Estimates for ideal, clean interfaces

formula & functional & remark & ideal work of separation [J/m2] \\
\hline
Ir(111) on Sb2O3(100) (valentinite structure) & ML-predicted r2SCAN+rVV10 & this method failed a lab check: a work of adhesion's change between two substrates & 0.77 \\
YNiSb (110) grown on BiAlO$_{3}$ (11$\bar{2}$0) & ML-predicted r2SCAN+rVV10 & - & 2.05 \\
ZrPtGe (100) grown on Zr$_{2}$Ni (101) & ML-predicted r2SCAN+rVV10 & - & 3.43 \\
ZrS (001) grown on Ca$_{2}$Nb$_{2}$O$_{7}$ (110) & ML-predicted r2SCAN+rVV10 & this method failed a lab check: work of separation & 0.83 \\
TiSi$_{2}$ (001) (C49 structure)/Ga (010) interface & ML-predicted r2SCAN+rVV10 & this method has passed no lab check, and failed one on pairs that react & 1.93 \\
LaBi (100) grown on Zr$_{5}$Ge$_{3}$ (10$\bar{1}$0) & ML-predicted r2SCAN+rVV10 & - & 2.02 \\
Al (111) grown on SrSn (001) & ML-predicted r2SCAN+rVV10 & - & 1.11 \\
Fm-3m Pd(100) on P42/nmc ZrO2(001) & ML-predicted r2SCAN+rVV10 & this method failed a lab check: work of separation & 1.34 \\